MgRh3Sc2 [P6_3/mmc] / ML-r²SCAN / plasma frequency 3.6 eV
KO22Ta8Tl3 [R-3] / ML-r²SCAN / hole effective mass m_p* 2.5 m0
Al3Sc(111) on Na2O(111) (antifluorite structure) / ML-r2SCAN+rVV10 with HSE06 band edges / n-type SBH 2.0 eV
FeMo3Na9O24W3 [I4/m] / ML-r2SCAN+U / bulk modulus B_0 52 GPa
Fe2GaPd [I4/mmm] / ML-r²SCAN / bulk modulus B_0 164 GPa
Cl6NbTi [I4/mmm] / ML-r2SCAN+U / E_f -1.7 eV per atom
CoFSeSr [P4/nmm], F on the Se site (F_Se), optimal growth conditions for forming the defect / ML-r2SCAN with HSE06 band edges (remark: further charges may be stable) / formation energy for E_F in the middle of the band gap 2.1 eV
As2CaK2O15Si4 [P-1], Si/Ca site exchange, charge: 0 / ML-r2SCAN+rVV10 / defect formation energy E_form of a closely spaced antisite pair 4.9 eV
Ba3Sr2Zn5O10 [Cm], at 300 K / ML-r²SCAN / lattice thermal conductivity κ_l in the absence of isotopic disorder 2.0 W/m-K
In0.5Al0.5As/In0.25Al0.75As0.5Sb0.5 on InP0.5625Sb0.4375(110) / ML-HSE06+SOC (remark: this method failed a lab check) / CBM of In0.25Al0.75As0.5Sb0.5 relative to In0.5Al0.5As 0.7 eV
MnPd2Si [Pnma], (100) surface plane / ML-r²SCAN / E_surf 1.5 J/m2
N in hcp Co at 850 K / ML-r²SCAN / free energy of solute segregation to grain boundaries -0.5 eV
monolayer GaTe on HfSiS / ML-r2SCAN+rVV10 / unrelaxed work of adhesion 0.3 J/m2
Ti2Cd3Te5 [Ama2] / ML-r2SCAN+D4 / predicted E_g 0.2 eV
GeOSc [P4/nmm] / ML-r²SCAN / bulk modulus B_0 104 GPa
amorphous Hf82Al11Zr7 oxide / ML-r2SCAN+rVV10 (remark: a learned potential made the glass) / elastic modulus 152 GPa